Estimates from a network trained on simulations for known or invented materials (not simulated directly)

When a-S-Ge-Si (34 at.% Ge and 21 at.% Si, balance S) is calculated with ML-r²SCAN+D3 (remark: a learned potential made the glass), the ΔE_form is -0.26 eV per atom.

We ran ML-DFT (r2SCAN) on amorphous Al41Y33Sb15La11 oxide (remark: a learned potential made the glass) and found that its ΔE_form is -3.18 eV per atom.

When amorphous Si14Ga16Sb6Se64 is calculated with ML-r²SCAN+D3 (remark: a learned potential made the glass), the ΔE_form is -0.43 eV per atom.

When a-SiTiYON (18.4 at.% Si, 13.6 at.% Ti, 4.8 at.% Y, 47.4 at.% O and 15.8 at.% N) is calculated with ML-DFT (r2SCAN) (remark: a learned potential made the glass), the ΔE_form is -2.56 eV per atom.

We ran ML-DFT (r2SCAN) on a-SiScON (32.6 at.% Si, 2.8 at.% Sc, 54.9 at.% O and 9.7 at.% N) (remark: a learned potential made the glass) and found that its ΔE_form is -2.62 eV per atom.

We ran ML-r²SCAN+D3 on a-As-Se-Te-Sb (30 at.% Se, 21 at.% Te and 13 at.% Sb, balance As) (remark: a learned potential made the glass) and found that its ΔE_form is 0.01 eV per atom.

We ran ML-r²SCAN+D3 on a-Te-Ga-Ge-Sb (15 at.% Ga, 6 at.% Ge and 3 at.% Sb, balance Te) (remark: a learned potential made the glass) and found that its ΔE_form is -0.05 eV per atom.

We ran ML-r²SCAN+D3 on a-Ge-S-Se-Si (28 at.% S, 26 at.% Se and 11 at.% Si, balance Ge) (remark: a learned potential made the glass) and found that its ΔE_form is -0.26 eV per atom.

When amorphous silicon aluminum yttrium oxide (Al/(Si+Al+Y) = 0.38, Y/(Si+Al+Y) = 0.12) is calculated with ML-DFT (r2SCAN) (remark: a learned potential made the glass), the ΔE_form is -3.09 eV per atom.

We ran ML-r²SCAN+D3 on amorphous Ge15Se53S32 (remark: a learned potential made the glass) and found that its ΔE_form is -0.04 eV per atom.

When a-SiTaLaON (31.2 at.% Si, 2.8 at.% Ta, 1.4 at.% La, 50.3 at.% O and 14.2 at.% N) is calculated with ML-DFT (r2SCAN) (remark: a learned potential made the glass), the ΔE_form is -2.45 eV per atom.

We ran ML-DFT (r2SCAN) on amorphous As96Ta4 oxynitride with 22% N (remark: a learned potential made the glass) and found that its ΔE_form is -1.50 eV per atom.